{"formula": "Mg2ZnNiO4", "sg": "P2/m", "case": "(001) surface, from the bulk band edges", "xc": "ML-HSE06", "valence band maximum below the vacuum level [eV]": 5.9}
{"formula": "Rb2CuAuH6", "sg": "I4/mmm", "case": "(001) surface, from the bulk band edges", "xc": "ML-HSE06", "valence band maximum below the vacuum level [eV]": 3.9}
{"formula": "orthorhombic InGaO3", "sg": "Pna2_1", "case": "(100) slab, from the bulk band edges", "xc": "ML-r2SCAN", "valence band maximum below the vacuum level [eV]": 7.3}
{"formula": "cubic Y5Al3Se12", "sg": "Ia-3d", "case": "(110) slab, from the bulk band edges", "xc": "ML-r2SCAN+rVV10", "valence band maximum below the vacuum level [eV]": 6.3}
{"formula": "monoclinic lead metavanadate (PbV2O6)", "sg": "C2/m", "case": "(010) slab, from the bulk band edges", "xc": "ML-HSE06", "valence band maximum below the vacuum level [eV]": 7.4}
{"formula": "LiCuCoF6", "sg": "P42nm", "case": "(110) surface, from the bulk band edges", "xc": "ML-r2SCAN+U", "valence band maximum below the vacuum level [eV]": 8.4}
{"formula": "Ga4SnSb2S", "sg": "Amm2", "case": "(001) surface, from the bulk band edges", "xc": "ML-HSE06", "valence band maximum below the vacuum level [eV]": 4.7}
{"formula": "AgHg2InS4", "sg": "Fdd2", "case": "(010) surface, from the bulk band edges", "xc": "ML-HSE06", "valence band maximum below the vacuum level [eV]": 6.3}
{"formula": "monoclinic Ca2Sn2Sb3P", "sg": "C2", "case": "(100) slab, from the bulk band edges", "xc": "ML-HSE06", "valence band maximum below the vacuum level [eV]": 4.5}
{"formula": "monoclinic Hg2GaTe3Br", "sg": "Pc", "case": "(210) slab, from the bulk band edges", "xc": "ML-r2SCAN+rVV10", "valence band maximum below the vacuum level [eV]": 5.7}
{"formula": "Na4Au2AsP", "sg": "Amm2", "case": "(113) surface, from the bulk band edges", "xc": "ML-HSE06", "valence band maximum below the vacuum level [eV]": 3.6}
{"formula": "orthorhombic Ge3Pd2PtO9", "sg": "Pnma", "case": "(210) slab, from the bulk band edges", "xc": "ML-HSE06", "valence band maximum below the vacuum level [eV]": 6.9}
{"formula": "tetragonal AgMg2InS4", "sg": "I-42m", "case": "(101) slab, from the bulk band edges", "xc": "ML-HSE06", "valence band maximum below the vacuum level [eV]": 6.7}
{"formula": "rhombohedral Ra3ZnO4", "sg": "R-3c", "case": "(0001) slab, from the bulk band edges", "xc": "ML-r2SCAN", "valence band maximum below the vacuum level [eV]": 2.8}
{"formula": "Ag5(AsO4)Se", "sg": "P4/nmm", "case": "(101) surface, from the bulk band edges", "xc": "ML-r2SCAN", "valence band maximum below the vacuum level [eV]": 5.6}
{"formula": "ScF3", "sg": "P-3c1", "case": "(0001) surface, from the bulk band edges", "xc": "ML-HSE06", "valence band maximum below the vacuum level [eV]": 12.1}